Estimates, from a fitted model

Columns: ML-estimated thermal conductivity k [W/(m K)]; ML-estimated highest optical mode frequency [cm^-1]; ML-estimated polycrystalline Young's modulus [gigapascals]
Zn$_{0.87}$Be$_{0.13}$Te is 5.0 406 65
Tb3SbSeS7 is 0.9 379 78
BP$_{0.991}$N$_{0.009}$ is 220 823 360
Nb$_2$PdS$_6$ is 13 443 63
Ba$_2$CdF$_6$ is 1.8 424 68
NbGeC$_9$I$_3$F$_7$ is 1.6 1766 14
Cu$_3$NbS$_{3.1}$Se$_{0.9}$ is 3.0 427 66
Zr$_{0.9}$Ti$_{0.1}$PdSb is 3.2 241 110
Ge$_3$P$_4$Pd is 8 395 120
RbBeP$_3$O$_9$ is 1.9 1306 68
Ca$_4$PrGa$_3$O$_{10}$ is 2.2 760 120
YBiSe$_2$O is 1.5 433 75
ScPdGe$_{0.94}$Si$_{0.06}$ is 12 292 160
P2BaS6 is 1.4 597 30
TiO$_5$ is 3.4 1180 57
Sc$_{0.96}$V$_{0.04}$N$_{0.83}$O$_{0.15}$ is 14 564 340
GdAs$_{0.98}$P$_{0.02}$O$_4$ is 7.3 885 140
La$_2$Ag$_6$Ge$_4$Se$_5$S$_9$ is 0.28 392 48
Cd$_2$GeSiP$_4$ is 8 471 100
PrCuSeO is 2.2 443 90
Mg$_3$(CoS$_3$)$_2$ is 2.7 391 80
Ca$_{0.8}$Ge$_{0.2}$Te is 1.1 192 61
LiTlS2 is 2.3 411 38
Mg$_6$PbO$_8$ is 5.7 610 220